Within an ML model of the study of adsorption in HSE06 (starting from r2SCAN+rVV10's structures), a (101) slab of dicobalt carbide in Pnnm, no. 58 is found to have an E$_{ads}$(H) from HSE06 of -0.4 eV.